Q: What does ML-r2SCAN meta-GGA give for triclinic Ca2O7P2 [P-1, triclinic]?
A: The estimated direct band gap is 6.20 eV.

Q: What does ML-r2SCAN+rVV10 shifted to the HSE06 gap give for triclinic C7H12Cu2O11Te [P1, triclinic]?
A: The 589 nm refractive index is 1.74.

Q: What does ML-r2SCAN meta-GGA give for orthorhombic LiRb3Si4 [Pnma, orthorhombic] (at 300 K)?
A: The lattice thermal conductivity at a grain size of 100 nm is 0.401 W/(m·K).

Task: estimate the ML-r2SCAN meta-GGA result for triclinic Li3Te8TlY4 [P1, triclinic].
Answer: cohesion energy 4.02 eV per atom

Task: estimate the ML-r2SCAN+rVV10 result for La2AlGe [Cmc21].
Answer: largest principal value of ωp 3.07 eV

Q: What does ML-r2SCAN + SOC give for tetragonal BaLi2S2 [I4/mmm, tetragonal]?
A: The valence-band spin splitting is 0.00 meV.

Q: What does ML-r2SCAN meta-GGA give for hexagonal Al4Ni [P6_3/mmc, hexagonal]?
A: The λ × ρ0 is 15.0 ×10⁻¹⁶ Ω m².

Q: What does ML-r2SCAN meta-GGA give for orthorhombic Ni2PdTh2 [Pmm2, orthorhombic]?
A: The volume scaling exponent of the magnetic moment is 3.48.